Approximate values: calculated results with some random noise added.

The predicted E(0/-) - E_VBM for a Ga vacancy defect complexed with Sc on the Ga site in gallium nitride (remark: Sc_Ga–v_Ga can rearrange into a lower defect), using approximate HSE06, is 1.5 eV.
Evaluating the E(-/2-) - E_VBM for a N vacancy defect complexed with C on the N site in beta-silicon nitride with approximate HSE06 gives about 4.00 eV.
Q: What is the approximate PBE0 E(0/2-) - E_VBM for a Zn vacancy defect complexed with S on the O site in zinc oxide (remark: S_O–v_Zn can rearrange into a lower defect)? A: 2.08 eV.
For the E(2+/+) - E_VBM for Ti on the Hf site complexed with Si on the Hf site in monoclinic hafnia (P21/c) (remark: the host may rearrange around Si_Hf–Ti_Hf(+2)), the approximate PBE0 value is 0.58 eV.
The approximate HSE06 prediction for the E(0/-) - E_VBM of Zr on the La site complexed with Sr on the La site in A-type lanthana (remark: the host may rearrange around Sr_La–Zr_La(-1)) is 5.16 eV.
For N on the O site complexed with Cl on the O site in monoclinic zirconium dioxide (remark: Cl_O–N_O(+6) may not be converged; Cl_O–N_O(+5) may not be converged), the E(6+/5+) - E_VBM expected from approximate PBE0 is about 1.0 eV.
As for a Ga vacancy defect complexed with O on the N site in gallium nitride, the E(-/2-) - E_VBM with approximate HSE06 comes out at 1.60 eV.
The approximate r²SCAN prediction for the E(+/0) - E_VBM of a Fe interstitial complexed with substitutional Al in silicon is 0.26 eV.
Property: E(3-/4-) - E_VBM; system: Ta on Hf's site next to interstitial N in monoclinic HfO2 (P21/c) (remark: Ta_Hf–N_i can rearrange into a lower defect); approximate HSE06 value: about 5.6 eV.
The short answer is that the approximate PBE0 E(+/0) - E_VBM for Sc on the Hf site complexed with Nb on the Hf site in monoclinic hafnia is about 0.97 eV.
What does approximate PBE0 give for the E(4-/6-) - E_VBM of an O vacancy defect complexed with a Hf vacancy defect in ordered Hf0.5Zr0.5O2 (Pc, an ordered alloy) (remark: v_Hf–v_O(-4) may not be converged; v_Hf–v_O(-6) may not be converged)? about 5.5 eV.
We report the approximate PBE0 E(-/2-) - E_VBM for a N vacancy defect in aluminum nitride as about 5.8 eV.
Approximate HSE06 | Cd on In's site next to P on In's site in zinc-blende InP (F-43m) | E(+/0) - E_VBM | 1.3 eV
Entry for Ta on the Hf site complexed with Ca on the Hf site in m-hafnia: approximate PBE0 E(2-/3-) - E_VBM = 6.04 eV.
